Predictions of a model fitted to DFT for materials that may not exist (not simulated directly)

## amorphous La73Ga16Zn11 oxide
ML-r²SCAN+rVV10 results
remark: a learned potential made the glass
Young's modulus: 80 GPa

## Ca6AlGe3As6P3 (P3)
ML-HSE06 results
formation energy: -0.88 eV/atom

## hexagonal SrAgP(10-10)/cubic BaF2(110)
ML-r²SCAN+rVV10 results
remark: this method failed a lab check
work of separation: 0.49 J/m²

## LaNb2Si3Pd5 (Pmc2_1), (120) surface plane
ML-r²SCAN results
work function: 4.02 eV